# Values estimated by a neural network for known or invented materials (not simulated directly)

We ran ML-hybrid DFT (HSE06) on Ba$_3$H$_2$Si$_2$O$_6$ in #143 and found that its estimated energy gap is 5.88 eV.
When amorphous silicon-phosphorus-carbon (9 at.% Si, 20 at.% P and 71 at.% C, density 2.049 g/cm³) is calculated with ML-r2SCAN+rVV10 (remark: a learned potential made the glass), the E is 149 GPa.
When Pu$_2$LiBr$_6$ in #162 is calculated with ML-r2SCAN+rVV10, the formation energy from the elements is -1.88 eV atom⁻¹.
We ran ML-r2SCAN+rVV10 on AgTaO$_2$F$_4$ in #2 (remark: without LO-TO splitting) and found that its ω$_{max}$(Γ) is 1167 cm⁻¹.
We ran ML-hybrid DFT (HSE06) on SrZn2Te2O7 in C2 and found that its high-frequency dielectric constant is 3.36.
When HgGdCsS$_3$ in #63 is calculated with ML-r2SCAN+rVV10 (remark: without LO-TO splitting), the ω$_{max}$(Γ) is 307 cm⁻¹.
We ran ML-hybrid DFT (HSE06) on In$_8$N$_7$P in #216 and found that its estimated energy gap is 0.31 eV.
We ran ML-HSEsol on SrScAsF2 in P3m1 and found that its estimated energy gap is 1.99 eV.
When Ba2La4TaSi2Pd2O17 in P-1 is calculated with ML-DFT (r2SCAN), the effective mass of a hole (m*$_h$) is 8.7 mₑ.
We ran ML-HSE06+SOC on the junction between In$_{0.8125}$Ga$_{0.1875}$As$_{0.6875}$P$_{0.3125}$ and In$_{0.4375}$Al$_{0.5}$Ga$_{0.0625}$As on a (001) Al$_{0.5}$Ga$_{0.5}$Sb substrate (remark: this method failed a lab check) and found that its conduction band discontinuity ΔE$_c$ (positive if higher in In$_{0.4375}$Al$_{0.5}$Ga$_{0.0625}$As) is 0.46 eV.
When a-SiC$_{0.452}$N$_{0.161}$ (density 2.448 g/cm³) is calculated with ML-r2SCAN+rVV10 (remark: a learned potential made the glass), the formation energy per atom is 0.08 eV atom⁻¹.
When GeNbO$_3$H (101) in #9 is calculated with ML-DFT (r2SCAN), the surface energy is 0.57 J/m^2.
We ran ML-DFT (r2SCAN) on the a-SiO$_2$/a-HfO$_2$ interface with Na–W oxide interlayer (cation ratio 75:25) (remark: a learned potential made the glass; this method failed a lab check; the HfO2 is largely crystalline) and found that its change in threshold voltage is -1.351 V.
When a neutral vacancy on the barium sublattice in Al$_4$BaO$_7$ in #62 (Ba-rich) is calculated with ML-DFT (r2SCAN), the ΔE$_f$ is 11.29 eV.
We ran ML-DFT (r2SCAN) on AuGa$_2$Y$_2$ in #139 and found that its estimated energy gap is 0.00 eV.
When the junction between Ba$_{0.5}$Sr$_{0.5}$Zr$_{0.25}$Sn$_{0.75}$O$_3$ and PbSn$_{0.75}$Ti$_{0.25}$O$_3$ on a (001) KTaO$_3$ substrate is calculated with an ML model of a dielectric-dependent hybrid+SOC (remark: this method failed a lab check), the conduction band discontinuity ΔE$_c$ (positive if higher in PbSn$_{0.75}$Ti$_{0.25}$O$_3$) is -0.70 eV.
We ran ML-r2SCAN+rVV10 on Ba$_4$S$_3$Se in #47 (at 300 K) and found that its k$_L$ (no isotope scattering) is 5.2 W m-1 K-1.
When hexagonal Ti(0001)/trigonal GaAsO$_4$(0001) is calculated with ML-r2SCAN+rVV10 with HSE06 band edges (remark: this method failed a lab check), the Φ$_{Bn}$ is 0.40 eV.
We ran ML-HSE06+SOC on the junction between Al$_{0.0625}$Ga$_{0.9375}$As and Al$_{0.875}$Ga$_{0.125}$As$_{0.625}$Sb$_{0.375}$ on a (110) GaAs substrate (remark: this method failed a lab check) and found that its valence band discontinuity ΔE$_v$ (positive if higher in Al$_{0.0625}$Ga$_{0.9375}$As) is -0.24 eV.
We ran an ML model of a learned potential on amorphous Si70Sc25Mg5 oxide and found that its mass density (ρ) is 2.54 g/cm3.
We ran ML-DFT (r2SCAN) on BrCl in P63mc and found that its ε$_∞$ (r2SCAN) is 4.34.
When Cu(111) on Hf-ended SrHfO3(010) (orthorhombic perovskite structure) is calculated with ML-r2SCAN+rVV10 with HSE06 band edges, the Φ$_{Bn}$ is 2.58 eV.
When Cu3SnS4 in Pmm2 is calculated with ML-r2SCAN+rVV10, the compression modulus is 82 GPa.
When La6Zr2Si12Ni3Ag18Pt9 in P-4m2 is calculated with ML-DFT (r2SCAN), the Drude plasma energy ħΩ_p is 3.15 eV.
When the (11-22) surface of HfTa3V4Rh4 in P3m1 is calculated with ML-DFT (r2SCAN), the workfunction is 4.04 eV.
We ran ML-DFT (r2SCAN) on SnGa$_3$Pd$_4$Ba$_2$ in #115 and found that its Drude plasma energy ħΩ_p is 4.13 eV.
When rhombohedral NaBiO$_3$(0001) on tetragonal ZrO$_2$(101), coincidence cell 2 is calculated with ML-r2SCAN+rVV10 (remark: this method failed a lab check), the work of separation is 0.53 J/m^2.
When Ca5Sn2P6 in P-1 (at 300 K) is calculated with ML-DFT (r2SCAN), the k$_L$ (no isotope scattering) is 1.62 W m-1 K-1.
We ran ML-DFT (r2SCAN) on In$_3$Pt$_2$ (01$\bar{1}$1) in #164 and found that its surface energy is 0.88 J/m^2.
We ran ML-r2SCAN+rVV10 on a CuAu(101)/Re-terminated ReB$_2$(0001) stack (remark: this method failed a lab check) and found that its work of separation is 3.64 J/m^2.
When Ho(GaH4)3 in Fm-3c is calculated with ML-DFT (r2SCAN), the effective mass of a hole (m*$_h$) is 0.87 mₑ.
We ran ML-r2SCANh on strontium ferrate(VI) in #14 and found that its estimated energy gap is 2.80 eV.